Machine-learning estimates, not calculations

The O_S-Se_S associate in molybdenite (MoS₂) (space group P6₃/mmc) was studied in ML-HSE06, where its pairing energy (energy released on pairing) for (O_S-Se_S)⁰ formed from O_S⁰ + Se_S⁰ equals 0.01 eV.